# Output of a DFT surrogate

formula & symmetry & system & method & remark & result \\
\hline
MoV₈Nb₅MnO₂₄ & P1̄, triclinic & - & ML-r2SCAN+U & - & effective mass of a hole (m*h) 11.3 m₀ \\
Ba3Sc2Mo4O18 & Cm & - & ML-r²SCAN & - & shear elastic modulus 25.4 GPa \\
TiLaSbS₆ & P2₁/c, monoclinic & - & ML-r2SCAN, without spin-orbit coupling, over all directions & - & electron effective mass m* 1.63 m₀ \\
Ac4La2Bi12O27 & P-1 & - & ML-r²SCAN & - & κL (avg., isotopically pure, 300 K, r2SCAN-BTE) 1.18 W/mK \\
MgBeS2 & P1 & (100) surface, from the bulk band edges & ML-HSE06 & - & ionisation energy 7.00 eV \\
P₃NO₈F₄ & P4₂, tetragonal & - & ML-r2SCAN and r2SCAN+rVV10 & - & ε∞ 2.26 \\
YBaBS₄ & P2₁/m, monoclinic & - & ML-HSE06 & - & ε∞ 5.24 \\
monolayer phosphorene on Ir(111) & - & - & ML-r2SCAN+rVV10 with HSE06 band edges & this method failed a lab check & Schottky barrier Φn 0.39 eV \\